Task: estimate the ML-r²SCAN result for PdPtSc2 (Amm2, no. 38).
Answer: absorption cross section per particle volume (C_abs/V) for a small sphere immersed in water, 700 to 1350 nm 6.31 μm²/μm³